Task: estimate the ML-r2SCAN result for MoErO$_{4}$Cl [P$\bar{1}$].
Answer: ΔH$_{f}$ -2.76 eV/atom

Q: What does ML-r2SCAN+rVV10 give for GaB$_{3}$As$_{4}$ [I$\bar{4}$2m] (at a temperature of 300 K)?
A: The isotopically pure lattice thermal conductivity is 97 W/(m·K).

Q: What does ML-r2SCAN+U give for La2VN2 [C2/m] (remark: without LO-TO splitting)?
A: The maximum zone-center phonon frequency (no LO-TO splitting) is 599 1/cm.

Q: What does ML-r2SCAN give for RhP3O9 [F-43m]?
A: The ε(0) is 5.06.